Machine-learning estimates, not calculations

With ML-r2SCAN+rVV10, we obtain for Fm-3m ThSe(100) on Fm-3m TiN(100) a W_sep of 1.24 J/m^2. With ML-r2SCAN+rVV10, we obtain for an AlF3(01-12) (R-3c)/Sr4P2O(001) (I4/mmm) stack a W_sep of 0.7 J/m^2. Calculations on Fm-3m SrF2(110) on P63mc InN(11-20) with ML-r2SCAN+rVV10 yield a W_sep of 0.66 J/m^2. Calculations on a PdTe(10-10) (P63/mmc)/Co2MnGe(110) (Fm-3m) stack with ML-r2SCAN+rVV10 yield a W_sep of 2.15 J/m^2. Calculations on a MgPd(100) (Pm-3m)/CuScO2(10-10) (P63/mmc) stack with ML-r2SCAN+rVV10 (remark: this method failed a lab check: work of separation) yield a W_sep of 1.27 J/m^2. Calculations on R-3m Sb(0001) on Fd-3m ZrW2(110) with ML-r2SCAN+rVV10 yield a W_sep of 2.69 J/m^2. With ML-r2SCAN+rVV10, we obtain for a TiB2(10-12) (P6/mmm)/SrZn2As2(0001) (P-3m1) stack (remark: this method failed a lab check: work of separation) a W_sep of 2.04 J/m^2. Calculations on a TbHg(110) (Pm-3m)/ZrSe2(0001) (P-3m1) stack with ML-r2SCAN+rVV10 (remark: this method failed a lab check: work of separation) yield a W_sep of 1.39 J/m^2. With ML-r2SCAN+rVV10, we obtain for Pm-3n V3Sn(111) on Fm-3m DyH2(111) a W_sep of 2.45 J/m^2. Calculations on Ag(001) in contact with CaWO4(112) with ML-r2SCAN+rVV10 (remark: this method failed a lab check: a work of adhesion's change between two substrates) yield a W_sep of 0.62 J/m^2. Calculations on a TiAl3(001) (I4/mmm)/Lu(10-10) (P63/mmc) stack with ML-r2SCAN+rVV10 yield a W_sep of 3.14 J/m^2. Calculations on an IrO2(100) (P42/mnm)/NbP(101) (I41md) stack with ML-r2SCAN+rVV10 yield a W_sep of 3.67 J/m^2.